We used a machine-learned model to estimate what the named method would give for every value below; these are not calculations or measurements. Some random noise has been added.

The surrogate r2SCAN value of the best-site segregation energy for a single N atom replacing Si at the Ta5Si3/Si(111) interface (remark: an idealized interface) is about -2.8 eV.
The surrogate r2SCAN result for the segregation energy (final minus initial energy as the dopant leaves the semiconductor interior for the best interface site) of the In_Si substitutional defect at the Si(001) face beneath a layer of TaGe2 (remark: an idealized interface) is about -1.0 eV.
Surrogate r2SCAN puts the best-site segregation energy for one Cr atom in an interstitial position at the junction of ZrSi2 (C49) and SiGe(110) (remark: an idealized interface) at about -2.15 eV.
The value we adopt for the surrogate r2SCAN segregation energy per atom (most stable interface position minus a position inside the semiconductor) of the vanadium interstitial at the interface between amorphous Ga2O3 and Si(001) (remark: an idealized interface; a learned potential made the glass) is 0.0 eV.
Note on an interface between amorphous La0.9Ga0.1O1.5 and SiGe(001) containing N substituting for Si (remark: an idealized interface; a learned potential made the glass): segregation energy (negative when the best interface site is more stable than a site inside the semiconductor) with surrogate r2SCAN is -1.35 eV.
Note that the surrogate r2SCAN interface segregation energy (referenced to the dopant inside the semiconductor, negative if the best interface site attracts it) for the S-on-Si substitution in the interfacial region of LaRh2/SiGe(001) (remark: an idealized interface) is -2.6 eV.
The energy of segregation (dopant at the optimal interface site minus dopant in the semiconductor) that surrogate r2SCAN assigns to C on the Si sublattice at an interface site in the amorphous Ho2Si2O7/Si(001) stack (remark: an idealized interface; a learned potential made the glass) is -1.2 eV.
The segregation energy (best interface site versus semiconductor bulk, negative values favour pile-up) obtained with surrogate r2SCAN for one As atom in place of a host Ge atom at the VRh (relaxed from COD 1523175)/Ge(001) interface (remark: an idealized interface) is about -0.8 eV.
According to surrogate r2SCAN, the minimum segregation energy (interface minus semiconductor interior, at the most favourable site) for BaGe on Si(001) with a substitutional Ga atom at the interface (remark: an idealized interface) equals -0.7 eV.
Surrogate r2SCAN puts the segregation energy per dopant atom for a single Ag interstitial at an interface site in the ErGa3/Ge(001) stack (remark: an idealized interface) at about -2.71 eV.
Estimated interface segregation energy for an extra Nb atom between lattice sites at the boundary between Si(001) and a film of Ta2Ni (relaxed from COD 1524530) (remark: an idealized interface) (surrogate r2SCAN): about -2.20 eV.
